compound, symmetry, theory, result
cubic Cu3PF12, Im-3m, ML-r²SCAN, transverse elastic wave velocity vt 2.99 km/s
orthorhombic GaPdY2, Amm2, ML-r²SCAN, maximum plasma frequency 3.94 eV
Cs4Sr2Zn9Pd9, P2/m, ML-r²SCAN, imaginary part of the interband dielectric function at 2 eV 11.1
La2NiHg8, P4/mmm, ML-r²SCAN, imaginary part of the interband dielectric function at 1 eV 43.3
BaNi2In, P63/mmc, ML-r²SCAN, imaginary part of the interband dielectric function at 3 eV 7.8
orthorhombic AlMgLiK3SbAs2, Ibam, ML-r2SCAN+rVV10 shifted to the HSE06 gap, direct absorption coefficient at 589 nm 0.8 per μm
rhombohedral In3BiBa2O8, R3m, ML-r²SCAN, maximum thickness-mode electromechanical coupling coefficient k_t² 3.67 %
Sr2Pt2Ga, Immm, ML-r²SCAN, lowest unscreened intraband plasma energy over electric-field directions 2.30 eV
RaZn(SeO4)2, P21, ML-r²SCAN, C12 32 GPa
tetragonal La10Si4Sn4Ir3, I4/mcm, ML-r²SCAN, Fermi-level density of states 0.60 per eV per atom
orthorhombic Fe2Zn4VMg31, Imm2, ML-r²SCAN, imaginary dielectric function ε2(633 nm) 23.7
orthorhombic Cu5KSi3, Cmcm, ML-r²SCAN, maximum plasma frequency 4.70 eV
hexagonal Sn3AgNa2, P63/mmc, ML-r²SCAN, reflectivity (633 nm) 55.8 %
Tm3P4Sn4, C2/m, ML-r²SCAN, Fermi-level density of states 0.221 per eV per atom
tetragonal HgAg2GeS4, I-42m, ML-r²SCAN, highest longitudinal piezoelectric charge constant d 11.7 pC/N
monoclinic In2AlCsSb5, C2/c, ML-GW (G₀W₀@r2SCAN), predicted Eg^dir (with SOC) 1.04 eV